Surrogate-model predictions

ZnO, fluorine at the oxygen position paired with nickel in an interstitial position / ML-HSE06 (remark: shallow levels aren't counted) / transition level above valence band (+2/+1) 1.58 eV
α-quartz SiO<sub>2</sub> (space group P3<sub>2</sub>21), zinc at the silicon position paired with a native oxygen interstitial / ML-predicted HSE06 (remark: shallow levels aren't counted) / transition level above valence band (+1/0) 1.18 eV
zinc-blende GaAs (space group F-43m), As on Ga's site next to interstitial Mn / ML-estimated HSE06 (remark: shallow levels aren't counted) / transition level above valence band (+2/+1) 0.3 eV
monoclinic ZrHfO<sub>4</sub> (space group Pc), tantalum at the hafnium position paired with titanium at the zirconium position, modeled as an ordered alloy / ML-estimated HSE06 (remark: shallow levels aren't counted) / transition level above valence band (-4/-5) 5.57 eV
4H-SiC (space group P63mc), P on C's site next to Sn on C's site / estimated HSE06 (remark: shallow levels aren't counted) / transition level above valence band (+2/+1) 0.45 eV
cubic diamond (C), substitutional lutetium atom paired with a substitutional sulfur atom / ML-predicted HSE06 (remark: shallow levels aren't counted) / transition level above valence band (+2/+1) 0.37 eV
rhombohedral AlLaO<sub>3</sub>, lutetium at the lanthanum position paired with nitrogen at the oxygen position / surrogate HSE06 (remark: shallow levels aren't counted) / transition level above valence band (+3/0) 1.4 eV
orthorhombic HfO<sub>2</sub> (space group Pca2<sub>1</sub>), rhenium at the hafnium position paired with tin at the hafnium position / ML-predicted HSE06 (remark: shallow levels aren't counted) / transition level above valence band (-3/-4) 5.24 eV
zinc-blende SiGe (space group F-43m), vacancy of Ge next to interstitial Co, an ordered alloy / ML-predicted HSE06 (remark: shallow levels aren't counted) / transition level above valence band (0/-1) 0.38 eV
tetragonal HfSiO<sub>4</sub> (space group I4<sub>1</sub>/amd), sodium at the hafnium position paired with rhenium at the hafnium position / estimated HSE06 (remark: shallow levels aren't counted) / transition level above valence band (-2/-3) 4.93 eV
m-ZrO<sub>2</sub>, niobium at the zirconium position paired with lithium in an interstitial position / ML-estimated HSE06 (remark: shallow levels aren't counted) / transition level above valence band (+1/0) 4.12 eV
sapphire (Al<sub>2</sub>O<sub>3</sub>), hafnium at the aluminum position paired with tantalum at the aluminum position / estimated HSE06 (remark: shallow levels aren't counted) / transition level above valence band (-2/-3) 7.82 eV